# Estimates from a network trained on simulations for known or invented materials

Formula & Space group & Case & Theory & Result \\
\hline
Y$_{3}$CuO & Pnma & - & ML-r2SCAN & daylight through a 10 nm film 36.1 % \\
CaY$_{2}$PtAl$_{3}$Ge$_{2}$ & Amm2 & - & ML-r2SCAN & highest plasma frequency 3.13 eV \\
Mn$_{2}$Cu$_{2}$GeS$_{4}$ & P2/c & - & ML-r2SCAN & isochoric specific heat at 298 K 0.477 J/(g K) \\
Cs$_{2}$Sr$_{3}$ScF$_{12}$ & P2$_{1}$/m & - & ML-r2SCAN & states at the Fermi level 0.403 per eV per atom \\
orthorhombic Ca$_{2}$Sn(001)/tetragonal BaTiO$_{3}$(100) & - & - & ML-r2SCAN+rVV10 & interface dipole -1.27 eV \\
BiCuO$_{3}$ & Pnma & - & ML-r2SCAN & distance to the next conduction band 0.02 eV \\
Sr$_{3}$PtZr$_{5}$ & P$\bar{6}$2m & - & ML-r2SCAN & interband ε2 (2 eV) 18.1 \\
Si3Sn(SeO3)4 & I41/a & - & ML-r2SCAN+U and HSE06 & total infrared intensity 15386 km/mol \\
Sr2Cu2As2PdPt2 & R3m & - & ML-r2SCAN & interband ε2 (1.5 eV) 14.1 \\
Ba$_{5}$Ca$_{3}$Al$_{2}$MoO$_{14}$ & P$\bar{3}$m1 & - & ML-r2SCAN & Debye temperature of the mean phonon frequency 597 K \\
ZnGa2Se3S & P1 & - & ML-r2SCAN & hole polaron mass 0.67 m_e \\
Mg$_{2}$GeS$_{4}$ & Pnma & Mo$_{\mathrm{Ge}}$ defect & ML-r2SCAN, against HSE06's band edges & defect's deepest level, from the nearer band edge 1.44 eV \\